Machine-learning estimates, not calculations

Within surrogate HSE06, S on Si's site next to Ta on C's site in 4H-SiC [P63mc] is found to have a binding energy E_b for neutral pair from neutral constituents (> 0 is attractive) of 1.94 eV.